ML estimates for known or invented materials.

[ML-r2SCAN] CaYMg14Ag10 [I4/mmm, No. 139]: states at Fermi level = 0.442 per eV per atom
[ML-r2SCAN] DyRh3C [Pm-3m, No. 221]: states at Fermi level = 0.091 per eV per atom
[ML-r2SCAN] Y4GeAl [F-43m, No. 216]: states at Fermi level = 0.73 per eV per atom
[ML-r2SCAN] BaNiGa [P4/nmm, No. 129]: states at Fermi level = 0.79 per eV per atom